formula & symmetry & functional & bulk modulus [GPa] \\
\hline
Ca2YAgS4 & P2/m & ML-r2SCAN+rVV10 & 68 \\